Surrogate-model predictions

At the estimated DFT-HSE06 level, In migration by the interstitial mechanism in ZrO2 (space group P42/nmc) (tetragonal, charge +3) shows a migration barrier of 2.1 eV.